A fitted model's guesses for known or invented materials:

With ML-r2SCAN, we obtain for LuPu₅C₅ (C2/m) an energy of formation of -0.32 eV/atom.
Calculations on SrZn(SO4)2 (R-3) with ML-BEEF-vdW yield an energy of formation of -1.91 eV/atom.
With ML-r2SCAN, we obtain for La₉Cu₁₄Ir₂₂ (P1) an energy of formation of -0.44 eV/atom.
With ML-r2SCAN, we obtain for PbSc4Sn2O12 (P21/m) an energy of formation of -2.75 eV/atom.
Calculations on ScMgNiGa (F4̄3m) with ML-r2SCAN yield an energy of formation of -0.39 eV/atom.
Calculations on Sc6Ge2Te3Se (C2/m) with ML-r2SCAN+rVV10 yield an energy of formation of -1.36 eV/atom.
With ML-r2SCAN, we obtain for Na8CeO6 (P-1) an energy of formation of -1.88 eV/atom.
Calculations on Ca₃GeSe₄ (R3̄m) with ML-optB86b-vdW yield an energy of formation of -1.63 eV/atom.
Calculations on Ba₂UNpS₆ (P2₁/c) with ML-r2SCAN+rVV10 yield an energy of formation of -2.17 eV/atom.
Calculations on Rb2HgC2S2N4 (P1) with ML-r2SCAN+rVV10 yield an energy of formation of -0.28 eV/atom.
With ML-r2SCAN, we obtain for CuZr₂Co₄Pd₂In₃ (Immm) an energy of formation of -0.31 eV/atom.
Calculations on Cu₂CTe₃ (P3₁21) with ML-r2SCAN+rVV10 yield an energy of formation of 0.14 eV/atom.